Estimates for ideal, clean interfaces

formula & method & work of separation [J/m²] \\
\hline
orthorhombic ZrPtGe(001)/tetragonal MoSi2(001) interface & ML-predicted r2SCAN+rVV10 & 3.27 \\